These calculated values have been blurred a little, so none is exact

According to approximate HSE06, Hf on the Al sublattice as a nearest neighbour of O at an interstitial site in α-Al2O3 (R-3c) (remark: the host may rearrange around Hf_Al–O_i(-2)) has a -1/-2 ionization level above the VBM of 7.19 eV.

According to approximate HSE06, a nearest-neighbor pair of an extra, interstitial hydrogen atom and a tantalum atom occupying a hafnium site in Hf0.5Zr0.5O2 in hafnia's polar orthorhombic form, with Hf and Zr in alternate (001) planes has a +2/0 charge-state transition energy above the VBM of 3.66 eV.

According to approximate HSE06, a complex of a N_O substitution and S at an O site in monoclinic Ga2O3 has a thermodynamic charge transition level (+3/+1) from the valence band of 0.78 eV.

At the approximate HSE06 level, a V_Sc vacancy beside a Si_Sc substitution in bixbyite Sc2O3 (remark: the host may rearrange around Si_Sc–v_Sc(+2); the host may rearrange around Si_Sc–v_Sc(+1)) shows a E(+2/+1) − E_VBM of 0.99 eV.